ML-r²SCAN+U and HSE06 predicts that Cr3V7O13Cl in F-43c, #219 has a largest longitudinal d of 3.4 pC/N.
ML-r²SCAN shifted to the HSE06 gap gives MnSi2As2P5 in P2_1, #4 a birefringence at 589 nm of 0.42.
ML-DFT (r2SCAN) gives AgBaAlS3 in P21/c a vibrational free energy (298 K) of -23 meV/atom.
ML-r²SCAN+rVV10 gives orthorhombic CoAsS (010) covered by rhombohedral NaInS2 (10-11) an interface dipole of -1.05 eV.
ML-DFT (r2SCAN) gives thallium hexafluoroantimonate in R-3m, #166 an electron density of states mass of 1.40 m_e.
ML-r²SCAN+rVV10 shifted to the HSE06 gap predicts that CsYMnTe3 in Cmcm, #63 has a direct absorption at 589 nm of 0.0 per μm.
ML-r²SCAN+rVV10 predicts that La2Br5 in P2_1/m, #11 has a cohesive energy of 4.47 eV/atom.
ML-r²SCAN+rVV10 shifted to the HSE06 gap gives Sc9FeAsSe19 in I-4 an efficiency of an ideal solar cell 0.5 μm thick by direct absorption of 23.9 %.